Surrogate-model predictions

* monoclinic HfO2 in P21/c, Lu on Hf's site next to a vacancy of Hf: estimated HSE06 binding energy (positive if they attract) (Lu_Hf(-1) + v_Hf(-4) → Lu_Hf–v_Hf(-5)) -0.67 eV
* β-Ga2O3 in C2/m, C on Ga's site next to In on Ga's site: ML-HSE06 binding energy (positive if they attract) (C_Ga(+1) + In_Ga(0) → C_Ga–In_Ga(+1)) 0.21 eV